Estimates, from a fitted model

ML-estimated room-temperature thermal conductivity [W/m·K]:
Mg0.1Cd0.9Te | 2.1
Ag3BSe3 | 0.38
Eu0.425Sr0.425Ir4P12 | 7.5
SbIrF | 16
Hf3Sb4S3 | 9
Nb0.54Ti0.46Se2 | 2.4
Ba0.99Mg0.01Ga4Se7 | 0.63
Ca2Ho2O7 | 2.8